Estimates, from a fitted model

Cs2NaP7 is described by an ML-estimated Debye temperature of 187 K.
Sm2MnSn2 is described by an ML-estimated Debye temperature of 225 K.